Surrogate-model predictions

cubic Fe$_4$N(100) grown on trigonal MgO$_2$H$_2$(0001) / ML-predicted r2SCAN+rVV10 (remark: this method failed a lab check: work of separation) / work of separation: 0.3 J/m^2
I4/mmm La2BiO2(101) on Pnma SrCaGe(101) / ML-predicted r2SCAN+rVV10 (remark: this method failed a lab check: work of separation) / work of separation: 1.3 J/m^2
cubic LaH$_2$(110) grown on cubic BaZrO$_3$(110) / ML-predicted r2SCAN+rVV10 (remark: this method failed a lab check: work of separation) / work of separation: 1.4 J/m^2
cubic CsH(100) grown on hexagonal MoS$_2$(0001) / ML-predicted r2SCAN+rVV10 / work of separation: 0.3 J/m^2
orthorhombic Ir$_2$Si(001) grown on L12 ScRh$_3$(100) / ML-predicted r2SCAN+rVV10 / work of separation: 4.2 J/m^2
orthorhombic NiGe(101) grown on bct Pa(110) / ML-predicted r2SCAN+rVV10 / work of separation: 3.6 J/m^2
orthorhombic Sr$_2$In$_2$O$_5$(100) grown on cubic InP(110) / ML-predicted r2SCAN+rVV10 / work of separation: 2.1 J/m^2
Ni(001) in contact with Sr$_2$TiO$_4$(001) (K2NiF4 structure) / ML-predicted r2SCAN+rVV10 (remark: this method failed a lab check: a work of adhesion's change between two substrates) / work of separation: 1.2 J/m^2
β-Ta$_2$N(10$\bar{1}$0) grown on cubic AcH$_2$(111) / ML-predicted r2SCAN+rVV10 / work of separation: 2.4 J/m^2
monoclinic Ga$_2$O$_3$(100) grown on orthorhombic MoO$_3$(100) / ML-predicted r2SCAN+rVV10 / work of separation: 0.2 J/m^2
cubic TaC(100) grown on cubic Ta$_3$Al$_2$C(100) / ML-predicted r2SCAN+rVV10 / work of separation: 3.5 J/m^2
hexagonal Ta$_3$AlC$_2$(0001) grown on orthorhombic YAlO$_3$(001) / ML-predicted r2SCAN+rVV10 (remark: this method failed a lab check: work of separation) / work of separation: 2.3 J/m^2